Formula; Method; Remark; Estimated band gap energy by the Tauc method [eV]
amorphous C64Ge36 oxide; ML-r2SCAN with HSE06's shift; "a learned potential made the glass; this method failed a lab check"; 5.8
amorphous La39Ni22Hf20Zr19 oxide; ML-r2SCAN with HSE06's shift; "a learned potential made the glass; this method failed a lab check"; 4.8